| crystal | space group | system | method | remark | result |
|---|---|---|---|---|---|
| AlMg₂LiO₄ | I-42m | nitrogen on the oxygen site (N_O) | an ML model of the study of a defect (r2SCAN+rVV10, against HSE06's band edges, with one trapped carrier's self-interaction removed) | further charges may be stable | defect's formation energy in mid-gap, under the growth that favours it 2.35 eV |
| lithium carbonate | C2/c | oxygen interstitial (Oᵢ), at the allowed chemical potentials that minimize its formation energy | ML-r2SCAN with HSE06 band edges | further charges may be stable | formation energy with Fermi level in mid gap 2.40 eV |
| Mg3(BO3)2 | Pnnm | interstitial H, in the growth that favours it most | ML-r2SCAN with HSE06 band edges | further charges may be stable | formation energy with Fermi level in mid gap 2.02 eV |
| SnBaTeSe | P4/nmm | gallium on the tin site (Ga_Sn) | an ML model of the study of a defect (r2SCAN+rVV10, against HSE06's band edges) | further charges may be stable | defect's formation energy in mid-gap, under the growth that favours it 0.50 eV |
| GaIr₂Nb₂Sb | I-42d | tin on the antimony site (Sn_Sb), at the allowed chemical potentials that minimize its formation energy | ML-r2SCAN with HSE06 band edges | further charges may be stable | formation energy with Fermi level in mid gap 0.15 eV |
| SrCaZnP2 | Cmc21 | Ir on Zn's site, in the growth that favours it most | ML-r2SCAN with HSE06 band edges | further charges may be stable | formation energy with Fermi level in mid gap 1.71 eV |
| C₁₄H₁₂O₂ | P-1 | carbon-on-hydrogen antisite defect (C_H), at the allowed chemical potentials that minimize its formation energy | ML-r2SCAN with HSE06 band edges | further charges may be stable | formation energy with Fermi level in mid gap 1.42 eV |
| zinc diarsenide | P4₃2₁2 | nitrogen on the arsenic site (N_As), at the allowed chemical potentials that minimize its formation energy | ML-r2SCAN with HSE06 band edges | further charges may be stable | formation energy with Fermi level in mid gap 2.14 eV |
| CdBeGe₂As₄ | I-4 | germanium vacancy defect (Vac_Ge), at the allowed chemical potentials that minimize its formation energy | ML-r2SCAN+rVV10 with HSE06 band edges | further charges may be stable | formation energy with Fermi level in mid gap 1.43 eV |
| CdBeTe2 | I-42d | N on Te's site | an ML model of the study of a defect (r2SCAN+rVV10, against HSE06's band edges, with one trapped carrier's self-interaction removed) | further charges may be stable | defect's formation energy in mid-gap, under the growth that favours it 2.58 eV |
| In₂GeTe | I-42d | tin on the tellurium site (Sn_Te), at the allowed chemical potentials that minimize its formation energy | ML-r2SCAN+rVV10 with HSE06 band edges | further charges may be stable | formation energy with Fermi level in mid gap 1.29 eV |
| HgZnS2 | P-4m2 | interstitial S, in the growth that favours it most | ML-r2SCAN with HSE06 band edges | further charges may be stable | formation energy with Fermi level in mid gap 1.53 eV |
| Tl₇GeRhO₈ | I-4c2 | thallium vacancy defect (Vac_Tl), at the allowed chemical potentials that minimize its formation energy | ML-r2SCAN with HSE06 band edges | further charges may be stable | formation energy with Fermi level in mid gap 0.70 eV |
| InLiTeO | Cc | indium-on-lithium antisite defect (In_Li), at the allowed chemical potentials that minimize its formation energy | ML-r2SCAN+rVV10 with HSE06 band edges | further charges may be stable | formation energy with Fermi level in mid gap 0.69 eV |
| InZn₃LiS₅ | I-4 | chlorine on the sulfur site (Cl_S) | an ML model of the study of a defect (r2SCAN+rVV10, against HSE06's band edges, with one trapped carrier's self-interaction removed) | further charges may be stable | defect's formation energy in mid-gap, under the growth that favours it 0.41 eV |
| o-hafnium oxide | Pca2₁ | niobium on the hafnium site (Nb_Hf), at the allowed chemical potentials that minimize its formation energy | ML-r2SCAN with HSE06 band edges | further charges may be stable | formation energy with Fermi level in mid gap 0.52 eV |